1. TiAl2/Cd2SeTe(110): ML-r²SCAN with HSE06 band edges (remark: this method failed a lab check) electron barrier -0.27 eV
2. In6Ni9P13 in No. 12: ML-DFT-r2SCAN phonon-limited resistivity at 300 K 56 μΩ cm
3. Hf7SnO16 in No. 119: ML-DFT-r2SCAN predicted band gap 4.78 eV
4. Ag2AlBSe4 in No. 82: ML-r²SCANh static dielectric constant 8.8
5. Cu2Pd3S4 in No. 14: ML-r²SCAN+rVV10 formation energy -0.33 eV per atom
6. Na2YScH4F4 in No. 14: ML-DFT-r2SCAN shear modulus 32.3 GPa
7. Ba6Sr10Ca in P-31m: ML-DFT-r2SCAN plasma frequency 1.26 eV
8. Zr10ZnCr2Ge8N in No. 194, (10-12) surface: ML-DFT-PBEsol surface energy 1.94 J/m²